Machine-learning estimates (not first-principles results).

ML-r²SCAN+rVV10 with HSE06 band edges run on cubic TlBr(110)/cubic BaSnO3(100) heterostructure finished: valence-band offset (TlBr minus BaSnO3) = 1.2 eV
ML-r2SCAN run on O4Ti3Pt (P4/mmm) finished: rigidity modulus = 89 GPa
ML-r2SCAN run on Ta4Ru5Al (Cmcm) finished: plasma energy ħω_p = 3.3 eV
ML-r²SCAN+rVV10 run on C10H10Cl3MnN2S (P-1) finished: average electron effective mass = 9 m_0
ML-r2SCAN run on Ga dissolved in Ag at 750 K finished: grain boundary segregation free energy = -0.2 eV
ML-r²SCAN+rVV10 with HSE06 band edges run on 1L-PbI2 on a Fe(110) electrode (remark: this method failed a lab check) finished: n-SBH = 0.7 eV
ML-r2SCAN run on Ti2PdZn3 (Cmmm) finished: estimated energy gap = 0.0 eV
ML-r2SCAN run on (110) GdScAl2O6 surface (Pmc2_1) finished: γ_surf = 1.7 J/m^2
ML-r2SCAN run on (111) Mn6FeIr surface (P4/mmm) finished: γ_surf = 2.1 J/m^2
ML-r2SCAN run on Ba2Li4SiSnTe8 (P-1) finished: isotopically pure average lattice thermal conductivity at 300 K (r2SCAN, BTE) = 0.5 W/(m·K)
ML-r²SCAN+rVV10 run on P-62m TaN(10-10) on P-3m1 AgScSe2(10-10) (remark: this method failed a lab check) finished: work of separation = 2.2 J/m^2
ML-r²SCAN+rVV10 with HSE06 band edges run on Pnma Sr3GeO(010) on Fd-3m Ge(100), fit 3 finished: valence-band offset (Sr3GeO minus Ge) = 0.0 eV
ML-HSE06 run on NbVCl6 (P2/m) finished: estimated energy gap = 1.4 eV
ML-r²SCAN with HSE06 band edges run on In2AlAsP2 (I-4m2), substitutional Mg on the Al site (Mg_Al) (remark: further charges may be stable) finished: acceptor ionization energy (0/−) = 0.0 eV
an ML model of a dielectric-dependent hybrid + SOC run on LaAlO3/Na0.5Ag0.5TaO3 on SrHf0.75Ti0.25O3(001) (remark: this method failed a lab check) finished: valence-band offset (LaAlO3 minus Na0.5Ag0.5TaO3) = -0.3 eV
ML-r2SCAN run on (101) YAl2Ge2 surface (I4/mmm) finished: E_vac − E_F = 3.5 eV
ML-r2SCAN run on Au2CdSiTe4 (I-4) finished: ε_elec from r2SCAN = 13
ML-r²SCAN+rVV10 run on W20Si27Sb10Se43 glass (remark: a learned potential made the glass) finished: ΔE_form = -0.3 eV atom⁻¹
ML-r²SCAN+U run on Cs2RbPuO5 (Immm), neutral O vacancy, O-rich finished: ΔE_f = 2.2 eV
ML-r2SCAN run on Zr3GaC (Cmcm) finished: bulk modulus B_0 = 139 GPa
ML-r2SCAN run on Mo3InS (Cmcm) finished: estimated energy gap = 0.0 eV
ML-HSE06 run on Zn2Ge2As3P (C2), C on P's site (remark: further charges may be stable) finished: acceptor ionization energy (0/−) = 0.0 eV
ML-r²SCAN with HSE06's shift run on Zr0.78Si0.22O1.405N0.396 glass (remark: a learned potential made the glass; this method failed a lab check) finished: estimated Tauc gap = 3.8 eV
ML-DD-RSH-CAM run on Mg3ZnO4 (C2/m), vacant O site (Va_O) (remark: further charges may be stable) finished: acceptor ionization energy (0/−) = 6.5 eV
ML-r²SCAN on a learned potential's paths run on Lu2Sn2O7 (Fd-3m), migration of the Lu vacancy, ion charge: 3, path: the easiest finished: diffusion barrier = 2.6 eV
ML-r²SCAN with HSE06 band edges run on Ge7Si9 (Pm), substitutional Al on the Ge site (Al_Ge) (remark: further charges may be stable) finished: acceptor ionization energy (0/−) = 0.0 eV
ML-r²SCAN+rVV10 run on Ge19Te26S55 glass (remark: a learned potential made the glass) finished: density (d) = 3.6 g/cm3
ML-r2SCAN run on (10-10) Ba2B2AsPF20 surface (P-62m) finished: γ_surf = 0.1 J/m^2
ML-r2SCAN run on crystalline Cr3Hf/amorphous HfSiO4, interfacial oxygen 7 nm⁻² (remark: a learned potential made the glass; this method failed a lab check) finished: eWF = 4.2 eV
ML-HSE06 run on Na4SiO4 (P-1), C on O's site (remark: further charges may be stable) finished: acceptor ionization energy (0/−) = 4.0 eV
ML-r²SCAN+rVV10 run on hexagonal CaP(10-10) covered by rock-salt LiF(100) (remark: this method failed a lab check) finished: work of separation = 0.6 J/m^2
ML-r²SCAN+rVV10 run on As2SiTe4 (P6_3mc) (remark: without LO-TO splitting) finished: highest optical phonon frequency at Γ = 313 cm^-1